Output of a DFT surrogate for possibly hypothetical materials (not calculations).

Crystal & Space group & System & Method & Remark & Result \\
\hline
chalcopyrite AgInTe$_{2}$(001)/tetragonal SnF$_{4}$(001) heterojunction & - & - & ML-r²SCAN+rVV10 with HSE06 band edges & - & valence band offset (AgInTe$_{2}$ relative to SnF$_{4}$) 5.22 eV \\
cubic intermetallic ThPtPb & F-43m & - & ML-r²SCAN+rVV10 & - & G-modulus 46.4 GPa \\
Al$_{0.61}$Hf$_{0.21}$Si$_{0.18}$O$_{1.695}$ glass & - & - & ML-r²SCAN+rVV10 & a learned potential made the glass & Young's modulus E 135 GPa \\
S$_{65}$Sb$_{27}$Zn$_{8}$ glass & - & - & ML-r²SCAN+rVV10 & a learned potential made the glass & energy of formation ΔE$_{f}$ -0.21 eV/atom \\
monoclinic SrCuAl$_{2}$O$_{5}$ (strontium copper aluminum oxide) & P2$_{1}$/c & (100) surface & ML-r2SCAN & - & E$_{vac}$ − E$_{VBM}$ 4.54 eV \\
S$_{65}$Sb$_{18}$Si$_{17}$ glass & - & - & ML-HSE06 & a learned potential made the glass & estimated band gap excluding tail states 2.91 eV \\
largely disordered Lu$_{3}$W on an a-ZrO$_{2}$ substrate, interfacial oxygen 2 nm⁻² & - & - & ML-r2SCAN & a learned potential made the glass; this method failed a lab check & effective work function 3.47 eV \\
orthorhombic Ca$_{2}$ZrO$_{4}$ (calcium zirconium oxide) & Pbam & - & ML-r²SCAN0 & - & estimated E$_{gap}$ 6.77 eV \\
trigonal Ca$_{3}$Mn$_{2}$RhO$_{9}$ (calcium manganese rhodium oxide) & P-3m1 & - & ML-r²SCAN+U & - & G-modulus 97 GPa \\
orthorhombic CaY$_{2}$HfSe$_{6}$ (calcium yttrium hafnium selenide) & Fdd2 & (110) surface, from the bulk band edges & ML-r²SCAN+rVV10 & - & E$_{vac}$ − E$_{VBM}$ 5.80 eV \\
Al$_{0.51}$Nb$_{0.49}$O$_{1.99}$ glass & - & - & ML-r²SCAN+rVV10 & a learned potential made the glass & density (d) 4.00 g/cm3 \\
rhombohedral PZT 50/50 & R3m & point defect $\mathrm{Al_{Zr}}$, optimal growth conditions for forming the defect & ML-r²SCAN with HSE06 band edges & further charges may be stable & E$_{form}$ (E$_{F}$ at midgap) -0.02 eV \\
orthorhombic C$_{6}$H$_{4}$S$_{4}$ & Fmm2 & - & ML-r²SCAN+rVV10 & - & formation energy per atom 0.12 eV/atom \\
Ag2TiO3 & R-3c & - & ML-HSE06 & without LO-TO splitting & highest Γ-point phonon frequency 719 cm-1 \\
film of ZrRu on Si(111) & - & - & ML-r2SCAN & - & specific interface energy γ$_{i}$ 0.42 J/m^2 \\
Co10Ti3As30 & R-3m & (0001) surface & ML-RPBE & - & ΔE$_{ads}$(COOH) at the RPBE level -0.21 eV \\
Cs3PrSb2O6 & P-3m1 & - & ML-r²SCAN+rVV10 & - & m$_{h}$ 1.33 m₀ \\
largely disordered BeSi on an a-HfSiO$_{4}$ substrate, interfacial oxygen 2 nm⁻² & - & - & ML-r2SCAN & a learned potential made the glass; this method failed a lab check & effective work function 4.00 eV \\
tetragonal AgAuMgGeTe$_{4}$ & I-4 & - & ML-r2SCAN & - & electronic part of the relative permittivity at the r²SCAN level 12.6 \\
rhombohedral Ba$_{2}$Au$_{6}$GaP$_{2}$ (barium gold gallium phosphide) & R-3m & - & ML-r2SCAN & - & Drude plasma frequency 3.57 eV \\
cubic ordered Ga$_{0.25}$Al$_{0.75}$As & P-43m & point defect $\mathrm{Si_{Ga}}$ & ML-r²SCAN with HSE06 band edges & further charges may be stable & E(1+/0) - E$_{VBM}$ 1.89 eV \\
tetragonal intermetallic Ni$_{9}$Zn$_{2}$Sn (113) surface & P4/mmm & - & ML-r²SCAN+rVV10 & - & work function 4.77 eV \\
tetragonal intermetallic YScHfRu$_{3}$ & P4mm & - & ML-r2SCAN & - & resistivity ρ at 300 K 5.6 μΩ-cm \\
hexagonal Sr$_{3}$Ca$_{8}$Cu$_{5}$Si$_{6}$P$_{15}$ & P6$_{3}$mc & point defect $\mathrm{Te_{P}}$ & ML-r²SCAN with HSE06 band edges & further charges may be stable & E(0/1-) - E$_{VBM}$ 0.98 eV \\